Estimated by a model fitted to DFT

IrO<sub>2</sub>(101) on a SrNbO<sub>3</sub>(010) substrate; estimated r2SCAN+rVV10; ideal work of separation: 3.13 J/m²
Nb<sub>5</sub>Se<sub>4</sub>(110) on a ScGe(010) substrate; estimated r2SCAN+rVV10; ideal work of separation: 1.3 J/m²
baddeleyite-type ZrO<sub>2</sub>(−111) covered by NiAl(110); estimated r2SCAN+rVV10 (remark: this method failed a lab check: a work of adhesion's change between two substrates); ideal work of separation: 1.01 J/m²
P63/mmc NiSb(10-11) on Fm-3m YH2(111); estimated r2SCAN+rVV10; ideal work of separation: 1.98 J/m²
NaTmS<sub>2</sub>(10-14) on a ZnSiAs<sub>2</sub>(110) substrate; estimated r2SCAN+rVV10; ideal work of separation: 0.67 J/m²
FePt(101) on a Ni<sub>3</sub>Si(110) substrate; estimated r2SCAN+rVV10; ideal work of separation: 3.87 J/m²
Pd<sub>2</sub>Si(0001) on a Nb<sub>2</sub>AlC(0001) substrate; estimated r2SCAN+rVV10; ideal work of separation: 4.68 J/m²
P63/mcm Hf5Al3N(10-10) on I41/a BaWO4(001); estimated r2SCAN+rVV10 (remark: this method failed a lab check: work of separation); ideal work of separation: 1.03 J/m²